# Learned estimates of DFT results for real and hypothetical materials (not simulated directly)

ML-r2SCAN+rVV10 run on bilayer SnBi2Te4 (remark: this method failed a lab check) finished: work of adhesion (W_ad) = 0.310 J/m^2
ML-r2SCAN+rVV10 run on two-layer MnI2 (remark: this method failed a lab check) finished: work of adhesion (W_ad) = 0.198 J/m^2
ML-r2SCAN+rVV10 run on two-layer HfTeSe4 (remark: this method failed a lab check) finished: work of adhesion (W_ad) = 0.276 J/m^2
ML-r2SCAN+rVV10 run on two-layer TaTiS4 (remark: this method failed a lab check) finished: work of adhesion (W_ad) = 0.340 J/m^2
ML-r2SCAN+rVV10 run on two-layer AgCTeO3F3 (remark: this method failed a lab check) finished: work of adhesion (W_ad) = 0.280 J/m^2
ML-r2SCAN+rVV10 run on two-layer Ac2TeI2 (remark: this method failed a lab check) finished: work of adhesion (W_ad) = 0.206 J/m^2
ML-r2SCAN+rVV10 run on two-layer TaOsTe4 (remark: this method failed a lab check) finished: work of adhesion (W_ad) = 0.364 J/m^2
ML-r2SCAN+rVV10 run on two-layer InPS3 (remark: this method failed a lab check) finished: work of adhesion (W_ad) = 0.238 J/m^2
ML-r2SCAN+rVV10 run on bilayer CoAsS3 (remark: this method failed a lab check) finished: work of adhesion (W_ad) = 0.347 J/m^2
ML-r2SCAN+rVV10 run on two-layer Ta2AgSe4 (remark: this method failed a lab check) finished: work of adhesion (W_ad) = 0.400 J/m^2
ML-r2SCAN+rVV10 run on two-layer Sb4S3Se3 (remark: this method failed a lab check) finished: work of adhesion (W_ad) = 0.306 J/m^2
ML-r2SCAN+rVV10 run on two-layer HgCdPBr (remark: this method failed a lab check) finished: work of adhesion (W_ad) = 0.361 J/m^2
ML-r2SCAN+rVV10 run on two-layer ZrSeS (remark: this method failed a lab check) finished: work of adhesion (W_ad) = 0.278 J/m^2
ML-r2SCAN+rVV10 run on bilayer NbSe2I2 (remark: this method failed a lab check) finished: work of adhesion (W_ad) = 0.232 J/m^2
ML-r2SCAN+rVV10 run on two-layer V3SeBr7 (remark: this method failed a lab check) finished: work of adhesion (W_ad) = 0.225 J/m^2
ML-r2SCAN+rVV10 run on two-layer LuOCl (remark: this method failed a lab check) finished: work of adhesion (W_ad) = 0.295 J/m^2
ML-r2SCAN+rVV10 run on two-layer GeNi2SSe (remark: this method failed a lab check) finished: work of adhesion (W_ad) = 0.445 J/m^2
ML-r2SCAN+rVV10 run on two-layer Li2As4Se3Br2 (remark: this method failed a lab check) finished: work of adhesion (W_ad) = 0.270 J/m^2
ML-r2SCAN+rVV10 run on two-layer VCl3 (remark: this method failed a lab check) finished: work of adhesion (W_ad) = 0.199 J/m^2
ML-r2SCAN+rVV10 run on bilayer InSiS3 (remark: this method failed a lab check) finished: work of adhesion (W_ad) = 0.242 J/m^2
ML-r2SCAN+rVV10 run on two-layer Ga2SbAs2 (remark: this method failed a lab check) finished: work of adhesion (W_ad) = 0.330 J/m^2
ML-r2SCAN+rVV10 run on two-layer Ti2SbSe2 (remark: this method failed a lab check) finished: work of adhesion (W_ad) = 0.391 J/m^2
ML-r2SCAN+rVV10 run on two-layer Ta2SnSe7 (remark: this method failed a lab check) finished: work of adhesion (W_ad) = 0.313 J/m^2
ML-r2SCAN+rVV10 run on two-layer SrCl2(H2S)2 (remark: this method failed a lab check) finished: work of adhesion (W_ad) = 0.358 J/m^2
ML-r2SCAN+rVV10 run on two-layer VAgTe4 (remark: this method failed a lab check) finished: work of adhesion (W_ad) = 0.374 J/m^2
ML-r2SCAN+rVV10 run on bilayer Ni2AsSe2 (remark: this method failed a lab check) finished: work of adhesion (W_ad) = 0.415 J/m^2
ML-r2SCAN+rVV10 run on bilayer Nb2Se6I (remark: this method failed a lab check) finished: work of adhesion (W_ad) = 0.294 J/m^2
ML-r2SCAN+rVV10 run on bilayer SrIn2S4 (space group 160) (remark: this method failed a lab check) finished: work of adhesion (W_ad) = 0.357 J/m^2
ML-r2SCAN+rVV10 run on two-layer TiGeTe (remark: this method failed a lab check) finished: work of adhesion (W_ad) = 0.462 J/m^2
ML-r2SCAN+rVV10 run on two-layer InSI (remark: this method failed a lab check) finished: work of adhesion (W_ad) = 0.208 J/m^2
ML-r2SCAN+rVV10 run on bilayer Ni2Tl2Se5 (remark: this method failed a lab check) finished: work of adhesion (W_ad) = 0.406 J/m^2
ML-r2SCAN+rVV10 run on two-layer Mg2Al2Se5 (remark: this method failed a lab check) finished: work of adhesion (W_ad) = 0.239 J/m^2